ML estimates for known or invented materials (not simulated directly)

We ran ML-r2SCAN+rVV10 on R-3m B(10-11) on I-42m Cu2CdSnTe4(001) (remark: this method failed a lab check) and found that its work of separation is 1.7 J/m^2.